ML estimates for real and hypothetical materials (not calculations).

crystal & symmetry & theory & excess of the least direct gap over the band gap by DD-r2SCANH [eV] \\
\hline
orthorhombic TeTiNb2O10 & Fddd & ML-DD-r2SCANH with spin-orbit coupling & 0.05 \\
Ba6Al2O8(O2) & I4/m & ML-DD-r2SCANH with spin-orbit coupling & 0.05 \\
monoclinic SnNb2O7 & P2_1 & ML-DD-r2SCANH with spin-orbit coupling & 0.07 \\
monoclinic ZnV6ON10 & C2/m & ML-DD-r2SCANH with spin-orbit coupling & 0.10 \\
orthorhombic LiMgB13C & Ima2 & ML-DD-r2SCANH & 0.15 \\
rhombohedral Zn2In2O5 & R3m & ML-DD-r2SCANH with spin-orbit coupling & 0.00 \\
triclinic Sr6Ti3Nb3N13 & P1 & ML-DD-r2SCANH with spin-orbit coupling & 0.04 \\
MgMo2O7 & P21/c & ML-DD-r2SCANH with spin-orbit coupling & 0.02 \\